* K2SbTe3Tl (space group P2_13), (211) surface: ML-r2SCAN surface energy per unit area 0.19 J/m²